# Surrogate-model predictions for known or invented materials

With ML-r²SCAN, we obtain for Mg$_{3}$La$_{9}$Si$_{5}$P$_{15}$ (P$\bar{6}$2c, No. 190) a plasma energy of 1.85 eV.